Estimates, from a fitted model

For each compound: ML-estimated electrical resistivity ρ [μΩ·cm]; ML-estimated average atomic volume [Å³]; ML-estimated room-temperature thermal conductivity [W/(cm K)]; ML-estimated Debye temperature Θ_D [K]; ML-estimated bulk modulus B [GPa]
Ca-Sc-Tl compound CaScTl = 54, 27, 0.055, 240, 47.2
Pr-Os-Sn compound PrOs4Sn12 = 120, 22, 0.057, 253, 105
SiRu5O2 = 74, 11.8, 0.132, 412, 278
Ce-Fe-Sn compound Ce(FeSn)2 = 210, 21, 0.059, 254, 79
Fe-Pt-Pb compound FePtPb = 100, 18.3, 0.091, 173, 114
Pd5SP = 47, 15.0, 0.170, 239, 147
YCo3B1.96O0.04 = 25, 11.0, 0.374, 636, 213
hafnium rhodium oxide (Hf4Rh2O) = 280, 16.6, 0.0305, 181, 186
V3SiC = 70, 11.7, 0.183, 598, 206
Zr3BAs = 70, 17.4, 0.171, 399, 141
lutetium nickel carbide (LuNi2C) = 57, 12.7, 0.171, 339, 161
Dy-Ir-Pb compound DyIr2Pb = 41, 19.1, 0.208, 202, 152
Sb0.3Sn0.7 = 43, 29, 0.190, 190, 44.7
lanthanum rhodium silicide (LaRhSi2) = 48, 19.1, 0.192, 345, 120
CuZnS2 = 50, 18.5, 0.103, 306, 80
NiGe3Sb4 = 47, 24, 0.181, 265, 68